ML estimates for possibly hypothetical materials (not first-principles results)

1. SrO (space group P63/mmc), (10-10) surface: ML-r2SCAN meta-GGA ionisation energy 3.23 eV
2. (100)-oriented Mo1 N3 Na3 surface (space group No. 9): ML-r2SCAN meta-GGA ionisation energy 2.69 eV
3. K3TlHo2S6 (space group C2/m), (131) surface: ML-r2SCAN meta-GGA (remark: 4f levels left out) ionisation energy 5.05 eV
4. (001)-oriented Rh4 Se8 Sr1 Zn1 surface (space group No. 71): ML-r2SCAN+rVV10 ionisation energy 3.68 eV
5. Sr2Bi2SeF8 (space group I-4), (100) surface: ML-r2SCAN+rVV10 ionisation energy 6.16 eV
6. (11-1)-oriented O6 Pd2 Sr3 surface (space group No. 15): ML-r2SCAN+rVV10 ionisation energy 3.49 eV
7. (111)-oriented O6 S11 Se6 Te11 W18 surface (space group No. 9): ML-r2SCAN+rVV10 ionisation energy 4.83 eV
8. (110)-oriented Be1 In2 N4 Sn1 surface (space group No. 31): ML-r2SCAN+rVV10 ionisation energy 5.45 eV